Machine-learning estimates, not calculations

Q: What does ML-HSE06 give for the Cl_O-Cu_i complex in wurtzite ZnO (remark: shallow levels aren't counted)?
A: The location of ε(+3/+2) above the valence band edge is 0.35 eV.

Q: What does surrogate HSE06 give for the K_In-V_In pair in CuAu-I ordered InGaAs2 [P-4m2] (an ordered alloy) (remark: shallow levels aren't counted)?
A: The ε(0/-1) above the valence band maximum is 0.2 eV.

Task: estimate the estimated HSE06 result for a single Na atom replacing Al adjacent to a single Li interstitial in zinc-blende AlAs (remark: shallow levels aren't counted).
Answer: transition level above valence band (0/-1) 0.38 eV

Q: What does ML-estimated HSE06 give for zirconium substituting for hafnium next to a manganese atom at an interstitial site in polar orthorhombic HfO2 (remark: shallow levels aren't counted)?
A: The transition level for -2/-3 relative to the VBM is 5.67 eV.

Q: What does ML-predicted HSE06 give for fluorine on the nitrogen site next to a Cu_i interstitial in wurtzite GaN [P63mc] (remark: shallow levels aren't counted)?
A: The thermodynamic charge transition level (+1/-1) from the valence band is 3.17 eV.

Task: estimate the surrogate HSE06 result for the Ta_Ca-Zr_Ca complex in CaF2 [Fm-3m] (remark: shallow levels aren't counted).
Answer: transition level above valence band (0/-1) 8.27 eV

Task: estimate the ML-HSE06 result for a nearest-neighbor pair of an Al vacancy and a Te_N substitution in w-AlN (remark: shallow levels aren't counted).
Answer: transition level above valence band (+2/+1) 1.42 eV

Task: estimate the ML-HSE06 result for the Be-on-Ge substitution and a single Mg atom replacing Ge side by side in rutile GeO2 (remark: shallow levels aren't counted).
Answer: transition level above valence band (-1/-2) 1.38 eV

Q: What does ML-HSE06 give for F occupying one O site and an extra F atom between lattice sites on neighbouring sites in tetragonal SrTiO3 (remark: shallow levels aren't counted)?
A: The (+2/+1) level measured from the valence band maximum is 0.49 eV.

Q: What does ML-HSE06 give for a complex of selenium replacing an arsenic atom and a zirconium atom occupying a gallium site in zinc-blende GaAs (remark: shallow levels aren't counted)?
A: The +2/0 level relative to the VBM is 1.1 eV.

Task: estimate the ML-HSE06 result for a complex of lanthanum on the aluminum site and interstitial carbon in α-Al2O3 [R-3c] (remark: shallow levels aren't counted).
Answer: +2/+1 level relative to the VBM 2.6 eV

Q: What does ML-HSE06 give for a F_Si substitution next to a P atom occupying a Si site in 4H-SiC (remark: shallow levels aren't counted)?
A: The ε(0/-1) above the valence band maximum is 2.73 eV.

Q: What does ML-estimated HSE06 give for a complex of an extra, interstitial C atom and a F interstitial in cubic In2O3 (remark: shallow levels aren't counted)?
A: The E(+2/+1) − E_VBM is 1.65 eV.

Task: estimate the ML-predicted HSE06 result for a nearest-neighbor pair of a K_i interstitial and Ti at a Sc site in cubic Sc2O3 (remark: shallow levels aren't counted).
Answer: transition level for +1/0 relative to the VBM 4.57 eV

Q: What does ML-estimated HSE06 give for the Ag_Si-V_Si complex in β-Si3N4 (remark: shallow levels aren't counted)?
A: The (-1/-2) level measured from the valence band maximum is 2.04 eV.

Task: estimate the ML-estimated HSE06 result for the F_C-Ge_C complex in diamond (remark: shallow levels aren't counted).
Answer: ε(-1/-2) − E_V 4.41 eV

Task: estimate the ML-predicted HSE06 result for the Mg_Sn-Cu_i pair in rutile SnO2 (remark: shallow levels aren't counted).
Answer: position of the 0/-1 level above the VBM 2.58 eV

Task: estimate the ML-HSE06 result for Al in place of one Ge atom next to Mg replacing a Ge atom in diamond-cubic Ge (remark: shallow levels aren't counted).
Answer: -2/-3 charge-state transition energy above the VBM 0.57 eV

Q: What does ML-estimated HSE06 give for a single C atom replacing O next to a single Sr atom replacing Hf in HfZrO4 [Pc] (an ordered alloy) (remark: shallow levels aren't counted)?
A: The ε(-1/-2) above the valence band maximum is 3.5 eV.

Task: estimate the ML-predicted HSE06 result for a complex of P occupying one Si site and Sc substituting for Si at nearest-neighbour separation in sinoite (Si2N2O) (remark: shallow levels aren't counted).
Answer: transition level above valence band (0/-2) 5.29 eV

Task: estimate the estimated HSE06 result for the first-neighbour pair formed by the Al-on-Mg substitution and a single Cd atom replacing Mg in rock-salt MgO (remark: shallow levels aren't counted).
Answer: (0/-1) level measured from the valence band maximum 6.47 eV

Task: estimate the surrogate HSE06 result for an interstitial Fe atom and one Li atom in an interstitial position side by side in beta-Ga2O3 [C2/m] (remark: shallow levels aren't counted).
Answer: ε(+3/+2) referenced to the valence band edge 1.77 eV

Task: estimate the estimated HSE06 result for substitutional C on the Y site directly beside substitutional Si on the O site in bixbyite Y2O3 (remark: shallow levels aren't counted).
Answer: thermodynamic charge transition level (-1/-3) from the valence band 4.68 eV

Q: What does ML-predicted HSE06 give for one Sn atom in place of a host In atom as a nearest neighbour of substitutional Na on the Ga site in InGaZnO4 [P2/m] (an ordered alloy) (remark: shallow levels aren't counted)?
A: The ε(+1/0) above the valence band maximum is 0.49 eV.

Q: What does surrogate HSE06 give for a nearest-neighbor pair of a Mn interstitial and Te substituting for Si in Si-I (remark: shallow levels aren't counted)?
A: The +1/0 charge-state transition energy above the VBM is 1.13 eV.

Task: estimate the ML-predicted HSE06 result for F on O's site next to Zn on Be's site in wurtzite BeO [P63mc] (remark: shallow levels aren't counted).
Answer: +1/-1 ionization level above the VBM 6.75 eV

Q: What does ML-predicted HSE06 give for Zr substituting for La next to a Ni_i interstitial in hexagonal La2O3 [P-3m1] (remark: shallow levels aren't counted)?
A: The location of ε(+2/+1) above the valence band edge is 2.75 eV.

Q: What does estimated HSE06 give for a complex of F occupying one S site and substitutional Si on the S site at nearest-neighbour separation in bulk 2H-MoS2 (remark: shallow levels aren't counted)?
A: The +1/0 ionization level above the VBM is 0.24 eV.

Q: What does ML-HSE06 give for the Zn_Si substitutional defect adjacent to a single Be atom replacing Si in zircon, ZrSiO4 (remark: shallow levels aren't counted)?
A: The transition level above valence band (-2/-3) is 2.29 eV.

Q: What does ML-HSE06 give for a complex of potassium at a silicon site and an extra, interstitial hydrogen atom in α-quartz SiO2 (remark: shallow levels aren't counted)?
A: The transition level above valence band (-1/-2) is 3.5 eV.

Q: What does estimated HSE06 give for the Ba_Hf-Be_Si pair in hafnon (HfSiO4) (remark: shallow levels aren't counted)?
A: The ε(+2/+1) referenced to the valence band edge is 0.04 eV.

Task: estimate the ML-estimated HSE06 result for a single Na interstitial next to O on the Ce sublattice in fluorite CeO2 (remark: shallow levels aren't counted).
Answer: +2/+1 level relative to the VBM 1.28 eV